Machine-learning estimates, not calculations

- antiferrodistortive SrTiO3, defect pair of a boron substitutional on strontium and vanadium at an interstitial site: ML-HSE06 hybrid DFT binding energy of the complex (Fermi level at the host's own trapped hole's level, energy cost of separating the pair) 1.04 eV
- diamond (C), O_C-Mn_i associate: surrogate HSE06 hybrid DFT binding energy of the complex (O_C′ + Mn_i× ⇌ (O_C-Mn_i)′, energy cost of separating the pair) 5.73 eV
- zinc-blende CdTe in F-43m, W on Cd's site next to interstitial H: ML-predicted HSE06 hybrid DFT binding energy of the complex (neutral pair from neutral constituents, energy cost of separating the pair) 0.68 eV
- wurtzite ZnO, Re_Zn-Si_Zn associate: surrogate HSE06 hybrid DFT binding energy of the complex (Re_Zn• + Si_Zn•• ⇌ (Re_Zn-Si_Zn)•••, energy cost of separating the pair) -0.98 eV
- β-Ga2O3, Se_O-Va_O associate: ML-predicted HSE06 hybrid DFT binding energy of the complex (neutral pair from neutral constituents, energy cost of separating the pair) 0.35 eV
- HfZrO4 in Pc, Fe_Hf-Sr_Hf associate, an ordered alloy: ML-predicted HSE06 hybrid DFT binding energy of the complex (Fe_Hf′ + Sr_Hf× ⇌ (Fe_Hf-Sr_Hf)′, energy cost of separating the pair) 0.81 eV
- hexagonal La2O3 in P-3m1, Cl_O-Ti_La associate: ML-estimated HSE06 hybrid DFT binding energy of the complex (Cl_O• + Ti_La• ⇌ (Cl_O-Ti_La)••, energy cost of separating the pair) 0.63 eV
- 2H-WSe2 in P63/mmc, Li on W's site next to Ti on W's site: ML-predicted HSE06 hybrid DFT binding energy of the complex (Li_W× + Ti_W′ ⇌ (Li_W-Ti_W)′, energy cost of separating the pair) 0.9 eV